# Values estimated by a neural network for possibly hypothetical materials

ML-r²SCAN run on ZrPd3 in contact with BeTe(001) finished: γ_int = 1.1 J/m^2
ML-r²SCAN run on Hf5Ge3 on Ge(001) finished: γ_int = 0.8 J/m^2